Machine-learning estimates, not calculations

Q: What does ML-r²SCAN+rVV10 give for hexagonal Ti₂InN (0001)/cubic GeTe (111) (remark: this method failed a lab check: work of separation)?
A: The work of separation is 2.88 J/m².

Task: estimate the ML-r²SCAN+rVV10 result for Fm-3m Co2MnGa(110) on P42/mnm Bi2MgO6(110) (remark: this method failed a lab check: work of separation).
Answer: work of separation 4.35 J/m²

Task: estimate the ML-r²SCAN+rVV10 result for AlB2-type YSi₂ (101̄0)/orthorhombic PdSi (011).
Answer: work of separation 1.85 J/m²

Q: What does ML-r²SCAN+rVV10 give for hexagonal LaGa₂ (0001)/rhombohedral HgIn (011̄2)?
A: The work of separation is 2.06 J/m².

Q: What does ML-r²SCAN+rVV10 give for Ru (0001) on a ruthenium diboride-type RuB₂ (110) substrate (remark: this method has passed no lab check, and failed one on pairs that react)?
A: The work of separation is 4.58 J/m².

Q: What does ML-r²SCAN+rVV10 give for orthorhombic BaMgF₄ (010)/cubic GeTe (100)?
A: The work of separation is 0.33 J/m².

Task: estimate the ML-r²SCAN+rVV10 result for hcp Os (0001)/cubic BaF₂ (111) (remark: this method failed a lab check: work of separation).
Answer: work of separation 0.7 J/m²

Q: What does ML-r²SCAN+rVV10 give for bcc Nb (110)/A15 Nb₃Te (110)?
A: The work of separation is 4.42 J/m².

Task: estimate the ML-r²SCAN+rVV10 result for Pt(001) on WSi2(001) (molybdenum disilicide structure) (remark: this method has passed no lab check, and failed one on pairs that react).
Answer: work of separation 5.25 J/m²

Task: estimate the ML-r²SCAN+rVV10 result for Zn (0001) on a Si-terminated 312 MAX-type Ti₃SiC₂ (0001) substrate (remark: this method has passed no lab check, and failed one on pairs that react).
Answer: work of separation 1.71 J/m²

Task: estimate the ML-r²SCAN+rVV10 result for hexagonal Ta₂AlC (0001)/monoclinic HfSe₃ (001) (remark: this method failed a lab check: work of separation).
Answer: work of separation 2.87 J/m²

Task: estimate the ML-r²SCAN+rVV10 result for V(110) on NiGe(210) (MnP structure) (remark: this method has passed no lab check, and failed one on pairs that react).
Answer: work of separation 3.84 J/m²

Q: What does ML-r²SCAN+rVV10 give for Pm-3m SrZrO3(100) on Fm-3m KBr(100)?
A: The work of separation is 0.45 J/m².

Q: What does ML-r²SCAN+rVV10 give for fcc Ni (110)/cubic YZn (111)?
A: The work of separation is 3.76 J/m².

Q: What does ML-r²SCAN+rVV10 give for spinel ZnAl₂S₄ (110)/cubic Li₂S (110)?
A: The work of separation is 0.57 J/m².

Task: estimate the ML-r²SCAN+rVV10 result for cubic LuPd (111)/tetragonal LaCuOSe (101) (remark: this method failed a lab check: work of separation).
Answer: work of separation 1.82 J/m²

Task: estimate the ML-r²SCAN+rVV10 result for bcc Na (100)/trigonal Ta₂C (0001).
Answer: work of separation 1.33 J/m²

Task: estimate the ML-r²SCAN+rVV10 result for Im-3m Mo(110) on Pnna BiNbO4(010) (remark: this method failed a lab check: work of separation).
Answer: work of separation 1.51 J/m²

Task: estimate the ML-r²SCAN+rVV10 result for trigonal Ge₂Sb₂Te₅ (0001)/trigonal Ge₂As₂Te₅ (0001).
Answer: work of separation 0.34 J/m²

Task: estimate the ML-r²SCAN+rVV10 result for P42/mnm SnO2(110) on Pm-3m Ca3PN(110).
Answer: work of separation 1.55 J/m²

Task: estimate the ML-r²SCAN+rVV10 result for marcasite-type CuSe₂ (101)/cubic ScPd₃ (100).
Answer: work of separation 2.77 J/m²

Task: estimate the ML-r²SCAN+rVV10 result for P63/mmc PdTe(10-10) on R-3m KPrO2(10-14) (remark: this method failed a lab check: work of separation).
Answer: work of separation 0.54 J/m²

Task: estimate the ML-r²SCAN+rVV10 result for I41/amd YSi2(001) on P-4m2 InGaSb2(001) [zincblende (100)] (remark: this method failed a lab check: work of separation).
Answer: work of separation 0.94 J/m²

Q: What does ML-r²SCAN+rVV10 give for monoclinic SrGeO₃ (101̄)/M'-GdTaO₄ (111̄)?
A: The work of separation is 1.17 J/m².

Task: estimate the ML-r²SCAN+rVV10 result for hexagonal NdGa₂ (0001)/tetragonal TiGa₃ (001).
Answer: work of separation 2.63 J/m²

Q: What does ML-r²SCAN+rVV10 give for hexagonal Be (101̄0)/GaSe (0001) (P6₃/mmc) (remark: this method failed a lab check: work of separation)?
A: The work of separation is 0.35 J/m².

Task: estimate the ML-r²SCAN+rVV10 result for Im-3m Na(110) on Fm-3m RbI(100) (remark: this method failed a lab check: work of separation).
Answer: work of separation 0.15 J/m²

Q: What does ML-r²SCAN+rVV10 give for tetragonal Mn₂Au (001)/hexagonal Zn (0001)?
A: The work of separation is 2.49 J/m².

Task: estimate the ML-r²SCAN+rVV10 result for hexagonal FeSn (101̄0)/fcc Pt (100).
Answer: work of separation 3.58 J/m²

Task: estimate the ML-r²SCAN+rVV10 result for Cmc21 WP2(010) on Fm-3m SrO(100) (remark: this method failed a lab check: work of separation).
Answer: work of separation 0.61 J/m²

Task: estimate the ML-r²SCAN+rVV10 result for L21 Co₂FeAl (100)/cubic InP (110) (remark: this method failed a lab check: work of separation).
Answer: work of separation 2.76 J/m²

Q: What does ML-r²SCAN+rVV10 give for AlB2-type YSi₂ (101̄0)/cubic RbCaF₃ (100) (remark: this method failed a lab check: work of separation)?
A: The work of separation is 0.42 J/m².